Estimated by a model fitted to DFT

Calculations on Cmcm YGe3(010) on Pm-3m TlBr(110) with ML-r2SCAN+rVV10 (remark: this method failed a lab check: work of separation) yield an ideal work of separation (W_sep) of 1.1 J/m^2.
Calculations on the Cmcm Fe3Al2Si4(010)/Cc Cu2SiS3(010) interface with ML-r2SCAN+rVV10 (remark: this method failed a lab check: work of separation) yield an ideal work of separation (W_sep) of 1.9 J/m^2.